compound  space group  case  functional  remark  result
yttrium oxide Y2O3  Pbcn, orthorhombic  (0 0 1)-oriented surface, from the bulk band edges  ML-HSE06  -  valence band maximum below the vacuum level 6.98 eV
YHfAl3Ga2Au6  P3m1  -  ML-r2SCAN  -  G-modulus 42.0 GPa
intermetallic Pt2In  Pbcn, orthorhombic  -  ML-r2SCAN  -  G-modulus 48.3 GPa
intermetallic TaZr2Rh9 (01-12)  R-3m, rhombohedral  -  ML-r2SCAN  -  WF 4.43 eV
Mn3Si contact to β-Ga2O3(-201)  -  -  ML-r2SCAN with HSE06 band edges  this method failed a lab check  electron injection barrier 0.14 eV
cadmium in aluminum at 550 K  -  -  ML-r2SCAN  -  ΔG_seg at grain boundaries -0.38 eV
Sc5Si3 contact to Ga2AsSb(001)  -  -  ML-r2SCAN  -  γ_int -0.31 J m-2
calcium niobium oxide CaNb2O6  P3m1, trigonal  -  ML-HSE06  -  ε_inf 4.39
Np4Ni3Zn16  P4/mmm  (001) surface  ML-PBEsol  -  E_surf 1.46 J m-2
Bi2Te2Se  R-3m, rhombohedral  substitutional Sn on the Bi site  ML-r2SCAN+rVV10 with HSE06 band edges  further charges may be stable  acceptor ionization energy (0/-1) 0.15 eV
calcium gallium silicide CaGa2Si2  P-3m1, trigonal  (01-13)-oriented surface  ML-r2SCAN  -  WF 3.99 eV
Ac3BSe6  Cmc21, orthorhombic  Se self-interstitial  ML-DD-RSH-CAM  further charges may be stable  transition level ε(+1/0) measured from the VBM 0.69 eV
LiAl4Co2Si4Cl  P3m1, trigonal  -  ML-r2SCAN  -  room-temperature resistivity 36.3 μΩ·cm
intermetallic NiRhZn2  P4/mmm, tetragonal  -  ML-r2SCAN  -  room-temperature resistivity 4.7 μΩ·cm
molybdenum oxide Mo8O21  C2, monoclinic  -  ML-r2SCAN+U  -  formation energy from the elements -1.91 eV/atom
sodium lithium phosphide NaLi2P  P-1, triclinic  -  ML-HSE06  -  ε_inf 5.79